Estimated by a model fitted to DFT

[ML-hybrid DFT (HSE06)] zinc-blende ZnS in #216, F-vacancy pair (F_i–V_Zn): pairing energy (V_Zn (q = 0) + F_i (q = 0) -> (V_Zn-F_i) (q = 0), energy released on pairing) = 1.32 eV